Rough figures, taken from calculations and perturbed at random

approximate HSE06 gives a F atom at an interstitial site beside Sc substituting for Hf in baddeleyite-type HfO2 (remark: Sc_Hf–F_i can rearrange into a lower defect; F_i can rearrange into a lower defect) a pair binding energy at total charge -2 of 0.28 eV.